Estimated by a model fitted to DFT

hexagonal Be(0001) on top of cubic NbC(100)
functional: estimated r²SCAN+rVV10
W_sep: 2.2 J/m^2

tetragonal ZrH2(101) on top of cubic Pb(111)
functional: estimated r²SCAN+rVV10
W_sep: 1.4 J/m^2